Estimated by a model fitted to DFT

## m-hafnium dioxide, Mn_i–N_i complex
ML-predicted HSE06 hybrid DFT results
Eb (Mn_i[0] + N_i[3-] -> (Mn_i–N_i)[3-], positive = bound): 0.56 eV